Machine-learning estimates for known or invented materials

crystal & functional & remark & contact angle θ [deg] \\
\hline
Al3Sc(111) on MgAl2O4(001) (spinel structure) & ML-r2SCAN+rVV10 & this method failed a lab check & 123 \\
Ru(0001) in contact with HfSiO$_4$(100) & ML-r2SCAN+rVV10 & this method failed a lab check & 130 \\
NiAl(110) on Ti2N(101) (anti-rutile structure) & ML-r2SCAN+rVV10 & this method failed a lab check & 65 \\
Ru(0001) in contact with Y$_2$O$_3$(110) & ML-r2SCAN+rVV10 & this method failed a lab check & 124 \\
Mg(0001) in contact with NaCl(001) & ML-r2SCAN+rVV10 & this method failed a lab check & 136 \\
Nb(110) in contact with BeO(10$\bar{1}$0) & ML-r2SCAN+rVV10 & this method failed a lab check & 124 \\
CuAu(101) in contact with β-silicon nitride-structured Si$_3$N$_4$(10$\bar{1}$0) & ML-r2SCAN+rVV10 & this method failed a lab check & 80 \\
Ni(001) in contact with CaTiO$_3$(001) & ML-r2SCAN+rVV10 & this method failed a lab check & 116 \\
W(110) on KTaO3(110) (cubic perovskite structure) & ML-r2SCAN+rVV10 & this method failed a lab check & 125 \\
Ag(001) on AlN(11−20) (wurtzite structure) & ML-r2SCAN+rVV10 & this method failed a lab check & 92 \\
Ce(001) on LaScO3(001) (orthorhombic perovskite structure) & ML-r2SCAN+rVV10 & this method failed a lab check & 80 \\
Nb(110) on Ni2B(101) (CuAl2 structure) & ML-r2SCAN+rVV10 & this method failed a lab check & 17 \\
CuAu(101) in contact with Ca-terminated CaTiO$_3$(010) & ML-r2SCAN+rVV10 & this method failed a lab check & 111 \\
TiN(001) in contact with YVO$_4$(100) & ML-r2SCAN+rVV10 & this method failed a lab check & 117 \\
Ga(010) in contact with Al-terminated V$_2$AlC(0001) & ML-r2SCAN+rVV10 & this method failed a lab check & 52 \\
Pt(001) in contact with Ti$_2$N(110) & ML-r2SCAN+rVV10 & this method failed a lab check & 14 \\
Os(0001) in contact with La$_2$SiO$_5$($\bar{1}$01) & ML-r2SCAN+rVV10 & this method failed a lab check & 131 \\
Ru(0001) in contact with SrSnO$_3$(001) & ML-r2SCAN+rVV10 & this method failed a lab check & 109 \\
TiN(001) in contact with PtCoO$_2$(01$\bar{1}$2) & ML-r2SCAN+rVV10 & this method failed a lab check & 78 \\
In(101) in contact with LiCl(110) & ML-r2SCAN+rVV10 & this method failed a lab check & 114 \\
Sn(100) in contact with MgF$_2$(110) & ML-r2SCAN+rVV10 & this method failed a lab check & 113 \\
Pd(001) in contact with Ga-terminated Ti$_2$GaC(0001) & ML-r2SCAN+rVV10 & this method failed a lab check & 3 \\
Ru(0001) in contact with graphite-structured C(0001) & ML-r2SCAN+rVV10 & this method failed a lab check & 135 \\
NiAl(110) on Ta2O5(100) (B-type pentoxide structure) & ML-r2SCAN+rVV10 & this method failed a lab check & 125 \\
Co(0001) in contact with B-terminated HfB$_2$(0001) & ML-r2SCAN+rVV10 & this method failed a lab check & 14 \\
Cu(001) on Sc2O3(110) (bixbyite structure) & ML-r2SCAN+rVV10 & this method failed a lab check & 116 \\
Ni(001) in contact with TiC(110) & ML-r2SCAN+rVV10 & this method failed a lab check & 46 \\
Mg(0001) on Y-ended YB2(11−21) (aluminium diboride structure) & ML-r2SCAN+rVV10 & this method failed a lab check & 8 \\
Co(0001) in contact with Ni$_2$B(101) & ML-r2SCAN+rVV10 & this method failed a lab check & 42 \\
Pt(001) in contact with MoB$_2$(10$\bar{1}$4) & ML-r2SCAN+rVV10 & this method failed a lab check & 33 \\
Na(110) in contact with LiCl(110) & ML-r2SCAN+rVV10 & this method failed a lab check & 85 \\
AgMg(110) in contact with Sn-terminated CaSnO$_3$(010) & ML-r2SCAN+rVV10 & this method failed a lab check & 30 \\